Estimates, from a fitted model

Columns: ML-estimated surface electron affinity [electronvolts]; ML-estimated elastic modulus [GPa]; ML-estimated fundamental band gap [electron volts]; ML-estimated shear modulus [GPa]
ordered Na$_{0.6}$K$_{0.4}$Br | 0.83, 24.2, 6.9, 10
CdO$_{4}$SeSr | 2.21, 66, 4.3, 25
Br3Cl3NdRu | 5.20, 22.8, 1.8, 9
AgBi$_{0.75}$Al$_{0.25}$O$_{2}$ | 3.03, 73, 2.3, 27
OZn$_{2}$ | 4.02, 67, 1.7, 25
Tl2TeS | 4.06, 28.5, 0.67, 11
HfN$_{2}$ (hafnium dinitride) | 2.65, 453, 2.3, 190
CuZnS2 (Pnma) | 4.55, 68, 1.5, 25
Ho2Te3 | 4.20, 61, 1.0, 25
CH$_{5}$N$_{2}$SnCl$_{3}$ | 3.41, 14.9, 3.4, 6.0
CsNa2As | 1.37, 21.5, 0.70, 9
Ca$_{7}$S$_{4}$Se$_{3}$ | 2.21, 94, 4.1, 39
CaEu$_{4}$O$_{7}$ | 2.68, 155, 3.4, 60
B$_{3}$Br$_{11}$H$_{2}$ | 2.44, 11.0, 5.4, 4.4
Br$_{6}$CdCs$_{4}$ | 1.60, 16.1, 4.8, 6.3
K7Si3F19 | 0.27, 28.0, 9.6, 11
CdS$_{0.8}$O$_{0.2}$ | 4.93, 47.3, 2.2, 17
Rb2NaBiBr5.69I0.31 | 2.87, 19.9, 2.4, 7.8
H6PdCNCl3 | 3.93, 16.6, 2.7, 6.4
Sn0.2093Ge0.7873Te (Fm-3m) | 4.20, 55, 0.45, 21
CaGd$_{6}$S$_{9}$Se | 3.42, 91, 2.5, 37
I$_{2}$O$_{3}$ (diiodine trioxide) (No. 227) | 4.28, 44.3, 2.2, 17
Li2YI5 | 2.88, 22.2, 3.8, 9
BaCu$_{2}$Ge$_{0.95}$Sn$_{0.05}$Se$_{4}$ | 3.75, 58, 1.9, 23
IN | 4.23, 16.3, 2.1, 6.3
PbS0.98Se0.02 | 3.86, 74, 0.42, 30
CdO$_{3}$P$_{2}$Se$_{3}$ | 3.57, 29.9, 3.3, 12
GeLaRbS$_{2}$Se$_{2}$ | 2.86, 33.8, 2.9, 13
Zn$_{0.3}$Sn$_{1.7}$N$_{2}$ | 4.26, 168, 1.5, 68
NaRb$_{0.5}$K$_{1.5}$Sb (No. 225) | 1.52, 25.1, 0.9, 10
CI$_{3}$N$_{2}$Na$_{5}$Sn | 2.36, 23.8, 2.5, 10